Estimated by a model fitted to DFT

4H-SiC, Ti on Si's site next to W on Si's site | surrogate HSE06 | binding energy (positive if they attract) (between neutral defects): 0.24 eV
bulk 2H-WSe2, Ca at a site normally held by W in the first coordination shell of Sc substituting for W | ML-HSE06 | complex binding energy for total charge -1: 1.01 eV
Hf0.5Zr0.5O2 in hafnia's polar orthorhombic form, with Hf and Zr in alternate (001) planes, W on Hf's site next to interstitial Li | ML-predicted HSE06 | binding energy with the Fermi level at the conduction band's bottom: 0.99 eV
zinc-blende SiGe (F-43m), P occupying one Si site directly beside an extra Li atom between lattice sites, an ordered alloy | estimated HSE06 | binding energy evaluated at the conduction band's bottom: 0.15 eV
diamond-cubic Ge (Fd-3m), Pt atom occupying a Ge site next to a Li interstitial | estimated HSE06 | binding energy (positive if they attract) (Pt_Ge(-1) + Li_i(+1) → Pt_Ge–Li_i(0)): 0.53 eV
wurtzite ZnO (P63mc), S replacing an O atom next to a Ta atom occupying a Zn site | ML-estimated HSE06 | binding energy with pair and constituents neutral: -0.01 eV
monoclinic HfO2 (P21/c), substitutional Ag on the Hf site with Y occupying one Hf site as its nearest neighbour | ML-HSE06 | binding energy at E_F = the host's own trapped hole's level: 0.59 eV
3C-GaP, nearest-neighbor pair of a potassium interstitial and substitutional sulfur on the phosphorus sublattice | ML-estimated HSE06 | fixed-charge binding energy (q = +2): -0.41 eV